Rough figures, taken from calculations and perturbed at random.

For the Cu Σ11(113) grain boundary with C at interstitial site 1, C substituted at the loose site and P substituted at the tight site in a 3-fold supercell, the approximate DFT (r2SCAN) energy of segregation per defect is -0.55 eV.
According to approximate r²SCAN (Ansatz, grain ang: 17, mesh ang: 45, relaxed ang: 9), the energy of segregation per defect for a Σ27(115) cobalt grain boundary with oxygen occupying interstice 1 equals -1.2 eV.
The energy of segregation per defect for a Σ5(310) grain boundary in Mo with C in hole 1, according to approximate DFT (r2SCAN), is -2.18 eV.
In the approximate DFT (r2SCAN) description of a Σ9(221) grain boundary in Cu with C in hole 1 and C in hole 3 and C for its roomy atom and S for its tight atom, the energy of segregation per defect is about -1.2 eV.
For a system consisting of a Σ3(112) grain boundary in Mo with O for its roomy atom, in a 2-fold cell, the approximate r²SCAN (Ansatz, on a learned potential's structure, mesh ang: 48) energy of segregation per defect is 0.3 eV.
